Rough figures, taken from calculations and perturbed at random

{"formula": "low quartz (silicon dioxide)", "case": "complex of interstitial hydrogen and a nitrogen-for-oxygen substitution (H_i–N_O)", "xc": "approximate hybrid DFT (HSE06)", "transition level below conduction band (+1/0) [eV]": 6.31}
{"formula": "beta-gallium(III) oxide", "case": "complex of a magnesium-for-gallium substitution and a chlorine-for-oxygen substitution (MgGa–ClO)", "xc": "approximate hybrid DFT (HSE06)", "transition level below conduction band (+1/0) [eV]": 4.28}
{"formula": "α-Al2O3", "sg": "R-3c", "case": "C on Al's site next to Si on Al's site", "xc": "approximate hybrid DFT (HSE06)", "transition level below conduction band (+3/+2) [eV]": 8.21}
{"formula": "c-silicon", "case": "complex of interstitial lithium and gold at a substitutional site (Li_i–Au_Si)", "xc": "approximate hybrid DFT (HSE06)", "transition level below conduction band (-1/-2) [eV]": -0.04}
{"formula": "InGaZnO4", "sg": "P2/m", "case": "Hf on In's site next to a vacancy of Zn, an ordered alloy", "xc": "approximate hybrid DFT (HSE06)", "remark": "the host may rearrange around Hf_In–v_Zn(+2); a lower state of Hf_In–v_Zn(+2) may be missing; the host may rearrange around Hf_In–v_Zn(+1)", "transition level below conduction band (+2/+1) [eV]": 2.24}
{"formula": "alpha-gallium(III) nitride", "case": "complex of a manganese-for-gallium substitution and an indium-for-gallium substitution (MnGa–InGa)", "xc": "approximate hybrid DFT (HSE06)", "transition level below conduction band (+2/+1) [eV]": 2.83}
{"formula": "monoclinic hafnia", "case": "complex of interstitial nitrogen and a sulfur-for-oxygen substitution (N_i–S_O)", "xc": "approximate hybrid DFT (HSE06)", "remark": "S_O–N_i(+8) may not be converged; S_O–N_i(+6) may not be converged; S_O–N_i can rearrange into a lower defect; a level of S_O–N_i may be missing", "transition level below conduction band (+8/+6) [eV]": 4.94}
{"formula": "wurtzite aluminum nitride", "case": "complex of a vacancy on the aluminum sublattice and a gallium-for-aluminum substitution (VAl–GaAl)", "xc": "approximate hybrid DFT (HSE06)", "remark": "Ga_Al–v_Al can rearrange into a lower defect", "transition level below conduction band (+1/0) [eV]": 4.45}
{"formula": "ordered Hf0.5Zr0.5O2", "sg": "Pc, monoclinic", "case": "complex of interstitial hydrogen and a vacancy on the hafnium sublattice (H_i–V_Hf), an ordered alloy", "xc": "approximate hybrid DFT (HSE06)", "remark": "v_Hf–H_i(-5) may not be converged", "transition level below conduction band (-3/-5) [eV]": 1.12}
{"formula": "4H-silicon carbide", "case": "complex of a germanium-for-silicon substitution and a fluorine-for-carbon substitution (GeSi–FC)", "xc": "approximate hybrid DFT (HSE06)", "transition level below conduction band (+3/+1) [eV]": 2.1}
{"formula": "diamond-cubic germanium", "case": "complex of interstitial oxygen and gallium at a substitutional site (O_i–Ga_Ge)", "xc": "approximate hybrid DFT (HSE06)", "remark": "at or just beyond a band edge in HSE06", "transition level below conduction band (+1/-1) [eV]": 1.18}
{"formula": "cubic diamond (carbon)", "case": "complex of a carbon self-interstitial and germanium at a substitutional site (C_i–Ge_C)", "xc": "approximate hybrid DFT (HSE06)", "transition level below conduction band (0/-1) [eV]": 2.2}